Estimated by a model fitted to DFT

With ML-estimated HSE06, we obtain for F on O's site next to La on Hf's site in monoclinic HfO2 [P21/c] a binding energy E_b (positive means attraction) for (F_{O}–La_{Hf})⁺ from F_{O}⁺ + La_{Hf}⁰ of 0.33 eV.
Calculations on diffusion of interstitial antimony in corundum Al2O3 (charge state +3) with ML-predicted r2SCAN yield a migration barrier of 2.93 eV.
With ML-r2SCAN, we obtain for diffusion of interstitial calcium in zircon-type O4SiZr (charge state +2) a migration barrier of 0.25 eV.
With ML-predicted HSE06, we obtain for the nitrogen-fluorine pair (N_{i}–F_{i}) in diamond-cubic Ge [Fd-3m] a binding energy E_b (positive means attraction) for (F_{i}–N_{i})⁰ from F_{i}⁻ + N_{i}⁺ of 1.32 eV.
With ML-HSE06, we obtain for Ge on Si's site next to O on Si's site in diamond cubic Si [Fd-3m] a binding energy E_b (positive means attraction) for neutral defects of 0.45 eV.
With ML-estimated HSE06, we obtain for the titanium-gallium pair (Ti_{Zn}–Ga_{Zn}) in wurtzite OZn a binding energy E_b (positive means attraction) for E_F = E_v + E_g/2 of -0.91 eV.
Calculations on the indium-germanium pair (In_{O}–Ge_{Ga}) in GaInO4Zn [P2/m] (atomically ordered alloy) with ML-predicted HSE06 yield a binding energy E_b (positive means attraction) for (Ge_{Ga}–In_{O})⁺ from Ge_{Ga}⁺ + In_{O}⁰ of 0.56 eV.
Calculations on Al on Si's site next to Sc on Si's site in Si2N2O [Cmc21] with ML-estimated HSE06 (remark: shallow levels aren't counted) yield a (+/0) level relative to the valence band maximum of 0.23 eV.